At the ML-r2SCAN+rVV10 level, Au(111) on Si-ended Mo3Si(110) (A15 structure) shows an interface spacing of 1.80 Å. At the ML-r2SCAN+rVV10 level, Bi (0001)/Li3PO4 (110) (lithiophosphate structure) shows an interface spacing of 2.93 Å. At the ML-r2SCAN+rVV10 level, Pd (111)/V-terminated V3Si (001) (A15 structure) shows an interface spacing of 1.69 Å. According to ML-r2SCAN+rVV10, Pt (111)/B2O3 (01−11) (trigonal boria structure) has an interface spacing of 2.62 Å.